Machine-learned estimates follow: all values approximate what the named method would give, and none is a calculation or measurement. Some random noise has been added.

Density functional theory with ML-predicted HSE06 puts the pair binding energy (neutral pair from neutral constituents, energy cost of separating the pair) for a pair made of interstitial tungsten and interstitial carbon in zincblende Si₀.₅Ge₀.₅ (chemically ordered alloy) at 1.4 eV.
Our ML-predicted r²SCAN+rVV10 estimate of the relaxed interfacial work of separation for the interface between Au(001) and rock salt-structured TaC(001) containing O at an areal density of 12.6 nm^-2 (remark: this method has passed no lab check, and failed one on pairs that react) is 0.66 J m-2.
The full dissociation energy (cost of separating the cluster into a vacancy and individual dopants, all neutral) that ML-predicted HSE06 assigns to a monovacancy with one Se and one C substituted in its first shell in diamond-cubic Ge (Fd-3m) is about 2.6 eV.
Using ML-predicted HSE06, we find that the total cluster binding energy for the SnBeV cluster in diamond cubic Si (remark: all defects neutral) is 2.9 eV.
Our ML-predicted HSE06 estimate of the E_bind (energy cost of separating the pair) for neutral pair from neutral constituents for the Cu-N pair (Cu_Si–N_Si) in zincblende Si0.5Ge0.5 (ordered arrangement of the alloy atoms) is 1.3 eV.
Method: ML-predicted HSE06; property: complex binding energy (neutral pair from neutral constituents, isolated defects minus complex); structure: the N_O–Fᵢ pair in MgO (Fm-3m); value: 0.7 eV.
The pair binding energy (neutral pair from neutral constituents, energy cost of separating the pair) that ML-predicted HSE06 assigns to a complex of an aluminum atom occupying a lanthanum lattice site and a vanadium atom occupying a lanthanum lattice site in A-lanthanum sesquioxide is 0.4 eV.
According to ML-predicted HSE06, the binding energy (positive if they attract) (between neutral defects) for the Ca_Hf–Bi_Hf complex in ferroelectric orthorhombic hafnium dioxide equals about 4.3 eV.
For a pair made of Ta substituting for Sn and Au in an interstitial position in rutile SnO2, we find the ML-predicted HSE06 complex binding energy (neutral defects, positive means attraction) to be 1.3 eV.
